Estimates, from a fitted model

# ML-estimated thermal conductivity λ [W/(m K)]; ML-estimated Young's modulus [GPa]; ML-estimated atomic volume [Å³]
Ag3Se4Sb | 0.435 31.0 26.0
Zn0.89Be0.11Se | 5.1 80 22.0
Sr2Sm2H2I10O | 0.486 22.7 33.9
R-3m KEr0.75Dy0.25Se2 | 2.15 62 28.3
Co12Fe3Y | 24.4 177 12.51
HfSbN | 11.5 147 17.19
TaTe5 | 9.1 40.8 30.5
Ti0.3Si0.7O2 | 5.8 164 12.24
TiP2S3Cl8 | 1.08 14.3 26.8
NbCu3Se0.14S3.86 | 3.64 63 20.4
Sr2CaP2 | 2.45 60 29.2
LiPdPO5 | 6.1 119 10.95
SrFMgBiS3 | 0.95 71 21.8
lutetium gallium garnet | 7.4 234 11.35
Tb3InFeS7 | 1.16 78 21.2
Fd-3m SrY2S4 | 2.41 79 24.6